These calculated values have been blurred a little, so none is exact

compound  symmetry  system  functional  remark  result
HfZrO4  Pc  Al on Zr's site next to W on Hf's site, an ordered alloy  approximate HSE06  -  binding energy (positive if they attract) (Al_Zr(-1) + W_Hf(-1) → Al_Zr–W_Hf(-2)) 0.03 eV
cubic Y2O3  -  Ca(Y)–Ca(Y) complex  approximate HSE06  the host may rearrange around Ca_Y–Ca_Y(+1); the host may rearrange around Ca_Y(+1)  binding energy (positive if they attract) (Ca_Y(0) + Ca_Y(+1) → Ca_Y–Ca_Y(+1)) 1.13 eV